Output of a DFT surrogate for real and hypothetical materials (not simulated directly)

At the ML-r²SCAN level, the Ta-V-Fe-W compound Ta8V3Fe2W3 (Pmmm) shows a L* of 80.